A fitted model's guesses for materials that may not exist (not calculations).

According to ML-r2SCAN with HSE06 band edges, vanadium at the Pr position in Pr4Si2O7Se3 in I41/amd (under the most favorable growth conditions for the defect) (remark: further charges may be stable) has a formation energy with Fermi level at valence band top (charge +2) of 1.64 eV.
According to ML-r²SCAN, Pt3NiC in Cmcm has a plasmonic quality −ε1/ε2 at 633 nm of 0.33.